Rough figures, taken from calculations and perturbed at random

Si2N2O in Cmc21, interstitial In diffusion, orthorhombic, charge +1 by approximate r2SCAN -> migration energy (along [0 0 1]) 0.56 eV
La2O3, 0 state of mobile interstitial Zn, hexagonal by approximate HSE06 -> migration barrier (within the (0 0 1) plane) 0.64 eV
InGaAs2 in P-4m2, interstitial K diffusion, ordered zinc-blende, charge +1 by approximate r2SCAN -> rate-limiting migration barrier (in all three dimensions) 0.86 eV
MgO in Fm-3m, Zn interstitial in the +2 charge state, rock-salt by approximate r2SCAN -> kinetic barrier to long-range diffusion (in all three dimensions) 1.13 eV
Al2O3 in C2/m, Ge interstitial with charge 0, θ-phase by approximate r2SCAN -> energy barrier for diffusion (excluding formation) (along [0 1 0]) 0.04 eV
zinc-blende GaP, substitutional Sc on the Ga sublattice diffusing with a Ga vacancy carrying total charge -3 by approximate HSE06 -> diffusion barrier (in all three dimensions) 2.61 eV
InP in F-43m, +1 state of Fe atom at an interstitial site, zinc-blende, unpaired electrons: 3 by approximate r2SCAN (remark: The search reached its limit of time before it had tried every likely hop, so a lower path is likelier than usual) -> energy barrier for diffusion (excluding formation) (in all three dimensions) 0.27 eV
SiGe, Ta interstitial [+1], ordered zinc-blende, unpaired electrons: 2 by approximate HSE06 -> long-range migration barrier (in all three dimensions) 1.83 eV